ML-r2SCAN+rVV10 predicts that Ca₃In₂Si₆Sn₃Po₆Te₆ [No. 157] has a compression modulus of 32.8 GPa.
ML-r2SCAN+rVV10 predicts that a trigonal Se(101̄0)/tetragonal Sr₄As₂O(101) junction (remark: this method failed a lab check) has an interfacial work of separation of 1.15 J m-2.
ML-r2SCAN+D3 gives Ge₂₀Ga₂Te₇₈ glass (remark: a learned potential made the glass) a predicted electronic band gap ignoring tail states of 0.92 eV.
ML-r2SCAN+U gives Fr₃Ni₂F₇ [No. 139] (remark: without LO-TO splitting) an ω_max(Γ) of 398 cm^-1.